According to ML-r2SCAN with spin–orbit coupling, CaY2Se4 [Imma] has a conduction-band spin-splitting coefficient α of 0.0000 eV Å.

At the ML-r2SCAN with spin–orbit coupling level, Li15Cd2Cu3Te2S15 [C2/c] shows a conduction-band spin-splitting coefficient α of 0.0000 eV Å.